ML-r2SCAN predicts that Ge(111) with a Ca5Ge3 overlayer has an energy per unit interface area of 0.26 J/m².
ML-r2SCAN gives Sc in dilute solid solution in fcc Au a solution energy referenced to the solute's elemental chemical potential of -2.52 eV.
ML-HSE06 gives TlTbO2 (space group R-3m) an electronic contribution to the dielectric constant of 5.55.
ML-r2SCAN gives amorphous Al2O3-Ta2O5-HfO2 (molar ratio 66.7:13.5:19.8) (remark: a learned potential made the glass) a dielectric constant κ (static) of 11.3.
ML-r²SCAN+rVV10 gives Bi4AlIn3 (space group P-43m) a shear modulus of elasticity of 17.1 GPa.
ML-r2SCAN gives CaScF5 (space group C2/c) a static relative permittivity of 7.9.
ML-HSE06 predicts that Cu_Mg in MgTeO4·H2O (space group C2/c) (remark: further charges may be stable) has a donor level (+1/0) above E_v of 0.63 eV.
ML-r²SCAN+rVV10 with HSE06 band edges gives Bi2Te2Se(0001) with a MgF2(101) overlayer an E_v(MgF2) - E_v(Bi2Te2Se) of -5.13 eV.